Surrogate-model predictions for possibly hypothetical materials:

We ran ML-r2SCAN on La₃Ti₂O₄N₃ (space group Immm, No. 71) and found that its hole mass is 0.86 m_e.

We ran ML-r²SCAN+rVV10 on CaIn₂Se₄ (space group Cccm, No. 66) and found that its hole mass is 0.73 m_e.

When La2ZnSe4 (space group Fd-3m) is calculated with ML-r²SCAN+rVV10, the hole mass is 1.07 m_e.

We ran ML-r²SCAN+rVV10 on NaPaSb₂ (space group R-3m, No. 166) and found that its hole mass is 1.41 m_e.